Machine-learning estimates, not calculations

Crystal	Functional	Remark	Result
film of tetragonal Mo5Si3 (110) on face-centered cubic Pd (111)	estimated r2SCAN+rVV10	-	separation work 4.7 J/m^2
film of tetragonal TlInTe2 (110) on cubic CdS (110)	estimated r2SCAN+rVV10	-	separation work 0.7 J/m^2
YPO4 (100) (zircon structure) with an Al (111) overlayer	estimated r2SCAN+rVV10	this method failed a lab check: a work of adhesion's change between two substrates	ideal work of separation (W_sep) 0.6 J/m^2
film of D8m W5Si3 (100) on tetragonal MoO2 (001)	estimated r2SCAN+rVV10	-	separation work 2.9 J/m^2
film of monoclinic MoO2 (010) on trigonal AgScSe2 (10-12)	estimated r2SCAN+rVV10	this method failed a lab check: work of separation	separation work 0.5 J/m^2
R-3m CdCl2(0001) on R-3m RbSmO2(10-11)	estimated r2SCAN+rVV10	-	separation work 0.3 J/m^2
film of D019 Ti3Al (0001) on cubic perovskite KMgH3 (110)	estimated r2SCAN+rVV10	this method failed a lab check: work of separation	separation work 2 J/m^2
film of cubic AlSb (100) on cuprite Cu2O (110)	estimated r2SCAN+rVV10	-	separation work 2.2 J/m^2
film of cubic FeRh (100) on cubic CdTe (100)	estimated r2SCAN+rVV10	this method failed a lab check: work of separation	separation work 2 J/m^2
film of tetragonal FePd (001) on α-Li2O (111)	estimated r2SCAN+rVV10	this method failed a lab check: work of separation	separation work 1.3 J/m^2
Fd-3m MgAl2O4(100) on Fm-3m RbF(100)	estimated r2SCAN+rVV10	-	separation work 0.9 J/m^2
I4/mmm WSi2(001) on Im-3m Nb(110)	estimated r2SCAN+rVV10	-	separation work 4.6 J/m^2
film of B2 PrCd (100) on delafossite PtCoO2 (0001)	estimated r2SCAN+rVV10	-	separation work 5.2 J/m^2
film of rhombohedral NaInSe2 (11-20) on orthorhombic LaScO3 (001)	estimated r2SCAN+rVV10	-	separation work 1.4 J/m^2
film of hexagonal WC (10-10) on cubic LaRu2 (111)	estimated r2SCAN+rVV10	-	separation work 3.6 J/m^2
film of CuAu-type NbIr (110) on Cu3Au-type HfIr3 (111)	estimated r2SCAN+rVV10	-	separation work 5.6 J/m^2